Rough figures, taken from calculations and perturbed at random

We ran approximate HSE06 on the W-on-Hf substitution paired with Y occupying one Zr site at nearest-neighbour distance in HfZrO4 (Pc) (an ordered alloy) and found that its E_C − ε(-1/-2) is 0.47 eV.
We ran approximate HSE06 on arsenic replacing a silicon atom paired with a fluorine atom at an interstitial site in α-quartz SiO2 (P3221) and found that its transition level below conduction band (+1/0) is 7.13 eV.